- O12H34B12N4 [P-1, #2]: ML-r2SCAN+rVV10 effective mass of electrons 1.82 m0
- cubic GeTe(100) with a Ta2Te3(20-1) overlayer: ML-r2SCAN+rVV10 (remark: this method failed a lab check) ideal work of separation (W_sep) 0.33 J/m2
- LaZn5Ag5SnRh6O6 [P4/mmm, #123]: ML-r²SCAN unscreened plasma frequency 3.21 eV
- Sr2Au4GaSn3 [P-4m2, #115]: ML-r²SCAN E_form -0.59 eV per atom
- GaAs/GaAs0.8125P0.0625Sb0.125, pseudomorphic on GaAs(001): ML-HSE06 with spin–orbit coupling (remark: this method failed a lab check) CBO (second layer relative to the first layer) 0.00 eV
- GaAs1−xPx (x = 0.0625)/InxAl1−xP (x = 0.3125), pseudomorphic on GaAs(110): ML-HSE06 with spin–orbit coupling (remark: this method failed a lab check) VBO (first layer relative to the second layer) 0.79 eV
- GdHf2H3 [P-3m1, #164], (10-12) facet: ML-r²SCAN E_surf 1.40 J/m2
- RuO2(110) with an Ir2P(100) overlayer: ML-r2SCAN+rVV10 (remark: this method failed a lab check) ideal work of separation (W_sep) 2.92 J/m2
- a-Hf0.74Al0.23Zr0.03O1.89: ML-r2SCAN+rVV10 (remark: a learned potential made the glass) energy of formation ΔE_f -3.62 eV per atom
- Ba2Pt3 [Cmce, #64]: ML-r²SCAN modulus of rigidity 25.8 GPa
- Ti3GeO8 [Cmmm]: ML-DD-r2SCANH with spin-orbit coupling predicted band gap E_g 3.41 eV
- Sr2Al3Si [Cm, #8]: ML-r²SCAN modulus of rigidity 36.1 GPa
- a-Se0.38S0.31Sb0.16Al0.15: an ML model of a learned potential volumetric mass density 4.00 g cm⁻³
- Ti4CuAlC2 [P-6m2, #187], (10-10) facet: ML-r²SCAN vacuum work function 3.88 eV
- Al host with Cl solute at T = 550 K: ML-r²SCAN GB segregation free energy -1.41 eV
- C8H8EuNO9 [P-1, #2], (12-1) facet: ML-r2SCAN+rVV10 valence band maximum below the vacuum level 6.80 eV
- a-Nb0.91Al0.09Ox: ML-r2SCAN+rVV10 (remark: a learned potential made the glass) energy of formation ΔE_f -2.86 eV per atom
- Li2ZnS4 [I41/amd, #141]: ML-r²SCAN (remark: without LO-TO splitting) ω_max(Γ) 471 cm-1
- β-(AlxGa1−x)2O3 (x = 0.375)/β-AlInxGa1−xO3 (x = 0.5), pseudomorphic on β-Al0.25Ga1.75O3(010): an ML model of a dielectric-dependent hybrid with spin–orbit coupling (remark: this method failed a lab check) VBO (first layer relative to the second layer) 0.05 eV
- zinc oxide [P63mc, #186], migration of the oxygen vacancy, ion charge: -2, path: the easiest: ML-r2SCAN on a learned potential's paths activation energy for migration 1.45 eV
- LiSr3N4 [Cmmm, #65]: ML-r²SCAN modulus of rigidity 32.4 GPa
- potassium tetrafluoronickelate(II) [I4/mmm, #139], at T = 300 K: ML-r2SCAN+U k_L (no isotope scattering) 3.08 W/mK
- AgAlO2 [P63/mmc], Sr on Ag's site: ML-HSE06 (remark: further charges may be stable) donor level (+/0) above E_v 2.76 eV
- cadmium silicon arsenide [I-42d, #122], Co_Cd: ML-r2SCAN with HSE06 band edges (remark: further charges may be stable) acceptor level (0/-) above E_v 1.05 eV